Surrogate-model predictions for known or invented materials

Sc₆Tl₁₀Sb₃Te₂₀ [P1, no. 1] / ML-r2SCAN+rVV10 / predicted energy gap: 0.00 eV
RbNa₂Dy₂Zn₂BO₈ [P3m1, no. 156] / ML-r2SCAN+rVV10 (remark: 4f levels left out) / predicted energy gap: 2.87 eV
ordered Al₀.₅In₁.₅MoC [Cm, no. 8] / ML-DFT-r2SCAN / predicted energy gap: 0.00 eV
KNdI₄ [P2/c, no. 13] / ML-DFT-r2SCAN (remark: 4f levels left out) / predicted energy gap: 3.33 eV